{"compound": "Ga2MnSe2O2", "space_group": "#5", "method": "ML-r2SCAN", "energy offset of the next same-spin conduction band [eV]": 1.00}
{"compound": "Na2MgSb2RuO8", "space_group": "#198", "method": "ML-r²SCAN+U", "energy offset of the next same-spin conduction band [eV]": 0.42}